| Crystal | Space group | Case | Functional | Remark | Result |
|---|---|---|---|---|---|
| amorphous Al0.62Bi0.22Pb0.16O1.42 | - | - | ML-r2SCAN+rVV10 | a learned potential made the glass | material density 5.68 g/cm^3 |
| TaNb2MoC4 | P21/m | (001) surface | an ML model of the study of adsorption in HSE06 (starting from r2SCAN's structures) | - | HSE06 adsorption energy of H 0.09 eV |
| ordered Sr0.5Ca1.5Ge | Pmc21 | praseodymium-for-strontium substitution | ML-HSE06 hybrid DFT | further charges may be stable; 4f levels left out | (0/1+) donor level above the valence band 0.81 eV |
| P4/mmm TiAl(101) on P63/mmc WS2(0001) | - | - | ML-r2SCAN+rVV10 with HSE06 band edges | this method failed a lab check | n-SBH 0.59 eV |